Surrogate-model predictions for known or invented materials

When cubic Na2SeO4 (Fd-3m, #227) is calculated with ML-DD-r2SCANH, the DD-r²SCANH direct–fundamental gap difference Eg,dir − Eg is 0.000 eV.

When orthorhombic KMgRhF6 (Imma, #74) is calculated with ML-r2SCAN shifted to the HSE06 gap, the maximum theoretical PV efficiency for a 0.5-micrometer-thick absorber (direct absorption only) is 0.2 %.

When GdIrSi (I41md) is calculated with ML-r2SCAN, the stiffness coefficient c11 is 177 GPa.

We ran ML-r2SCAN shifted to the HSE06 gap on triclinic K6Th3VMo9O38 (P-1, #2) and found that its linear absorption coefficient (direct transitions, 589 nm) is 0.0 per μm.

When orthorhombic SrLaInS4 (Pmc2_1, #26) (temp. 300 K) is calculated with ML-r2SCAN+rVV10, the lattice thermal diffusivity is 0.99 mm²/s.

We ran ML-r2SCAN on cubic AuNi2Pd (Fm-3m, #225) and found that its imaginary part of the dielectric constant due to interband transitions at 1 eV is 34.8.

We ran ML-r2SCAN on tetragonal NaMnAsO4 (P4/nbm, #125) and found that its electronic polarisability is 9.1 Å³ per formula unit.

When Hf8Pt3Ag (P4/mmm) is calculated with ML-r2SCAN, the product of resistivity and electron mean free path along the most favourable axis is 13.2 ×10⁻¹⁶ Ω m².

When Tl4Y3BiTe8 (R-3m) is calculated with ML-r2SCAN+rVV10, the effective mass of electrons in the (001) plane is 0.33 m_e.

We ran ML-r2SCAN on tetragonal La4ZnIn7GePt7 (I-4m2, #119) and found that its λ at the reflectance dip is 440 nm.

We ran ML-r2SCAN on Si6InTi2 (P-3m1) and found that its imaginary part of the dielectric constant due to interband transitions at 3 eV is 22.5.

We ran ML-r2SCAN on orthorhombic Ca5Dy3Sc6Al2Bi4 (C222, #21) and found that its transverse speed of sound is 2.40 km/s.

When hexagonal Sc3Hf3FeAu2 (P-62m, #189) is calculated with ML-r2SCAN, the P(EF) is 8 %.

When rhombohedral Sr4In2Ga (R-3m, #166) is calculated with ML-r2SCAN, the vm is 2.10 km/s.

When Pr substituting for Cd in rhombohedral CdS (R3m, #160) is calculated with ML-r2SCAN with HSE06 band edges (remark: further charges may be stable; 4f levels left out), the E_CBM - E(0/−) is 0.01 eV.

When monoclinic Ba2SrSc12O21 (C2/c, #15) is calculated with ML-r2SCAN, the effective longitudinal optical phonon frequency is 69.5 meV.

When monoclinic HfCo6In (Cm, #8) is calculated with ML-r2SCAN, the estimated band gap including spin-orbit coupling is 0.00 eV.

We ran ML-r2SCAN on orthorhombic Mg2Ir3Zn3 (Amm2, #38) and found that its crystallographic density Dx is 11.5 g/cm^3.

We ran ML-r2SCAN on tetragonal La2Ir2Rh4Au3 (P4mm, #99) and found that its maximum local spin magnetic moment μ_spin within a sphere is 0.47 μ_B.

When a neutral N vacancy in Sr2CePaN4 (P2/m) is calculated with ML-r2SCAN, the vacancy-induced change in total magnetic moment is 0.236 μ_B.

When orthorhombic CsCePdS5 (Cmcm, #63) is calculated with ML-r2SCAN+rVV10 shifted to the HSE06 gap, the n (E ∥ c, λ = 589 nm) is 3.26.

We ran ML-r2SCAN on Sr2CuBr6 (Cmce) (at 300 K) and found that its frequency ω at which the normalized cumulative κL reaches 90% is 73.6 1/cm.

We ran ML-r2SCAN+rVV10 on hexagonal CdHf4N3 (P6_3/mmc, #194) and found that its Young's modulus E is 292 GPa.

We ran ML-r2SCAN+rVV10 on rhombohedral Th2Zr3P2Te4 (R-3m, #166) and found that its width of the hyperbolic frequency range is 0.038 eV.